# Estimates from a network trained on simulations for known or invented materials (not simulated directly)

Calculations on Tb2Au3Si5 [Ibam] with ML-PBEsol yield a ρ(300 K) of 34.3 micro-ohm cm.
With ML-r2SCAN+rVV10, we obtain for PbSnAs4N8(11-20) surface [R3m] a specific surface energy of 0.93 J/m².
With ML-HSE06, we obtain for the (100) surface of In2Ga3FeO9 [C2/m] (from the bulk band edges) an E_vac − E_VBM of 8.20 eV.
With ML-r2SCAN, we obtain for the Y3Ir/a-SiO2 interface (remark: a learned potential made the glass) an unrelaxed W_ad of 2.79 J/m².
Calculations on ZrRhPtMg [P1] with ML-r2SCAN yield a bulk modulus K of 151 GPa.
With ML-r2SCAN with HSE06 band edges, we obtain for Fe3Pt/AlP(001) (remark: this method failed a lab check) a Schottky barrier to the conduction band of 0.71 eV.
Calculations on the crystalline Hf3TaN4/a-ZrO2 interface with ML-r2SCAN (remark: a learned potential made the glass; this method failed a lab check) yield a gate electrode EWF of 4.08 eV.
With ML-HSE06, we obtain for BaZnGa4O8(0 0 1) surface [P-1] (from the bulk band edges) an E_vac − E_VBM of 7.48 eV.
With ML-r2SCAN, we obtain for Bi in Cu at 500 K a grain boundary segregation free energy of -1.04 eV.
With ML-r2SCAN+rVV10, we obtain for Ca3GeSe3S [P2_1] an estimated band-gap energy of 1.26 eV.
With ML-r2SCAN with HSE06 band edges, we obtain for a Ti vacancy (VTi) in Bi6Ti3TeSe18 [P1] (in the growth limit that most favours this defect) (remark: further charges may be stable) a formation energy for E_F in the middle of the band gap of 1.03 eV.
With ML-r2SCAN+U, we obtain for Hf2SO6 [P-1] an electron effective mass m* of 1.79 mₑ.